Machine-learning estimates, not calculations

With surrogate r²SCAN+rVV10, we obtain for Po (100) [Pm-3m] grown on YbPd (110) [Pm-3m] a work of separation of 1.81 J/m².
Calculations on R-3m Ca2AsI(10-11) on R-3m RbNdSe2(0001) with surrogate r²SCAN+rVV10 yield a work of separation of 0.28 J/m².
Calculations on Pm-3m ZrRh3(110) on P6/mmm HfB2(0001) with surrogate r²SCAN+rVV10 yield a work of separation of 6.1 J/m².
With surrogate r²SCAN+rVV10, we obtain for CuPN2 (100) [I-42d] grown on NaNO3 (0001) [R-3c] a work of separation of 0.51 J/m².
With surrogate r²SCAN+rVV10, we obtain for Ti3AlN (100) [Pm-3m] grown on Sr2Nb5O9 (001) [P4/mmm] a work of separation of 3.15 J/m².
With surrogate r²SCAN+rVV10, we obtain for SrNbO3 (010) [Pnma] grown on AlInAs2 (001) [P-4m2] [zincblende (100)] (remark: this method failed a lab check: work of separation) a work of separation of 1.45 J/m².
With surrogate r²SCAN+rVV10, we obtain for ScPt (111) [Pm-3m] grown on CdTe (111)A [F-43m] (remark: this method failed a lab check: work of separation) a work of separation of 1.66 J/m².
With surrogate r²SCAN+rVV10, we obtain for Fm-3m HgPo(100) on P63/mmc PtSn(10-10) a work of separation of 1.3 J/m².
With surrogate r²SCAN+rVV10, we obtain for P6/mmm TiB2(10-11) on Fm-3m Na2S(111) (remark: this method failed a lab check: work of separation) a work of separation of 0.7 J/m².
With surrogate r²SCAN+rVV10, we obtain for MgCu2 (110) [Fd-3m] grown on Cu2SnTe3 (010) [Imm2] a work of separation of 1.59 J/m².
With surrogate r²SCAN+rVV10, we obtain for P63/mmc Ti(0001) on Fd-3m Ti2C(111) a work of separation of 4.9 J/m².
With surrogate r²SCAN+rVV10, we obtain for K2MgH4 (001) [I4/mmm] grown on SrS (100) [Fm-3m] a work of separation of 0.25 J/m².